{"compound": "KTa0.25Nb0.75O3–K0.5Ag0.5Nb0.75Sb0.25O3 heterointerface, strained to NaNbO3 (001)", "method": "an ML model of a dielectric-dependent hybrid+SOC", "remark": "this method failed a lab check", "valence-band offset (KTa0.25Nb0.75O3 minus K0.5Ag0.5Nb0.75Sb0.25O3) [eV]": -0.38}
{"compound": "Mg6AgSn5", "space_group": "Cmmm, No. 65", "method": "ML-r²SCAN", "unscreened plasma frequency [eV]": 7.82}
{"compound": "C16Y13FO2Te", "space_group": "P-1", "method": "ML-r2SCAN+rVV10", "formation energy from the elements [eV/atom]": -1.07}
{"compound": "La13Co11Sn3Bi3P5", "space_group": "Cmcm, No. 63", "method": "ML-r²SCAN", "predicted bandgap [eV]": 0.00}